Estimates from a network trained on simulations (not simulated directly).

Calculations on SrSnTe<sub>2</sub> in R-3m with ML-r2SCAN+rVV10 yield a bulk modulus K of 40 GPa.

Calculations on V<sub>2</sub>Fe<sub>2</sub>AsPO<sub>10</sub> in P4mm with ML-r2SCAN+U yield a bulk modulus K of 160 GPa.